Every entry in this file is a machine-learned estimate of what the listed functional would return, not a calculated or measured result. Some random noise has been added.

Note that the estimated HSE06 binding energy of the added interstitial for the Be4V complex in germanium after capturing the Mn interstitial (remark: all defects neutral) is 1.8 eV.
Property: binding energy (drop in energy from two distant neutral defects to one neutral pair); system: a pair of adjacent defects in SiGe, ordered as zinc blende (the real alloy is random) comprising a single O interstitial and Mn at an interstitial site; estimated HSE06 value: 0.5 eV.
When Al at a site normally held by Ge immediately neighbouring an interstitial Cl atom in germanium is treated with estimated HSE06, the neutral-state binding energy is about 1.0 eV.
What does estimated HSE06 give for the binding energy of the added interstitial of the complex formed when one Al atom in an interstitial position joins the dopant-decorated vacancy GaV in Ge (remark: all defects neutral)? about 5.5 eV.
Estimated HSE06 puts the pair binding energy (neutral charge states, negative if unbound) for the nearest-neighbour pair of the Ba_Ge substitutional defect and Br at a site normally held by Si in SiGe at 3.59 eV.
Evaluating the neutral complex binding energy for Mo on a host lattice site adjacent to interstitial vanadium in Si with estimated HSE06 gives 2.3 eV.
Entry for the nearest-neighbour configuration of a single vacancy and a single Ca atom replacing Ge in Ge: estimated HSE06 neutral-pair binding energy = 2.6 eV.
Property: stepwise interstitial binding energy; system: interstitial Nb attached to a cluster of four C substituted next to a vacancy in Si (Fd-3m) (remark: all defects neutral); estimated HSE06 value: 3.53 eV.
Evaluating the stepwise interstitial binding energy for the complex formed when the F interstitial joins a monovacancy with three Te substituted in its first shell in Si (remark: all defects neutral) with estimated HSE06 gives about 2.8 eV.
